Estimated by a model fitted to DFT

α-Al2O3 [R-3c], Cr–C complex (Cr_i–C_Al)
functional: estimated hybrid DFT (HSE06)
binding energy for (C_Al–Cr_i)³⁺ formed from C_Al⁺ + Cr_i²⁺ (positive means attraction): 1 eV